Estimated by a model fitted to DFT

1. Zn(0001) on YSi(010) (CrB structure): ML-predicted r2SCAN+rVV10 (remark: this method has passed no lab check, and failed one on pairs that react) work of separation W$_{sep}$ 1.86 J/m²
2. rhombohedral RbDyO$_{2}$(10-11) on top of orthorhombic ZrGeTe$_{4}$(010): ML-predicted r2SCAN+rVV10 work of separation W$_{sep}$ 0.54 J/m²
3. P21/c Co2Al9(101) on Im-3m Nb(111): ML-predicted r2SCAN+rVV10 work of separation W$_{sep}$ 4.09 J/m²
4. rhombohedral LaAlO$_{3}$(0001) on top of rhombohedral NaBiO$_{3}$(0001): ML-predicted r2SCAN+rVV10 work of separation W$_{sep}$ 0.91 J/m²
5. tetragonal Sn(100) on top of trigonal Sc$_{2}$C(10-10): ML-predicted r2SCAN+rVV10 work of separation W$_{sep}$ 2.02 J/m²
6. monoclinic Ga$_{2}$Se$_{3}$(010) on top of cubic YNiSb(110): ML-predicted r2SCAN+rVV10 work of separation W$_{sep}$ 1.46 J/m²
7. orthorhombic GdAlO$_{3}$(100) on top of tetragonal HgCdTe$_{2}$(100) [zincblende (110)]: ML-predicted r2SCAN+rVV10 work of separation W$_{sep}$ 0.39 J/m²
8. Im-3m W(100) on F-43m GaSb(100): ML-predicted r2SCAN+rVV10 (remark: this method failed a lab check: work of separation) work of separation W$_{sep}$ 3.36 J/m²
9. tetragonal TaNi$_{2}$(001) on top of hexagonal Nb$_{5}$N$_{6}$(0001): ML-predicted r2SCAN+rVV10 work of separation W$_{sep}$ 2.44 J/m²
10. P42/mnm CoGa3(111) on I4/mcm KInTe2(100): ML-predicted r2SCAN+rVV10 (remark: this method failed a lab check: work of separation) work of separation W$_{sep}$ 0.69 J/m²
11. orthorhombic V$_{2}$C(010) on top of monoclinic HfS$_{3}$(001): ML-predicted r2SCAN+rVV10 (remark: this method failed a lab check: work of separation) work of separation W$_{sep}$ 2.01 J/m²
12. Fm-3m Cu(110) on I-42m Cu2WS4(001): ML-predicted r2SCAN+rVV10 (remark: this method failed a lab check: work of separation) work of separation W$_{sep}$ 0.95 J/m²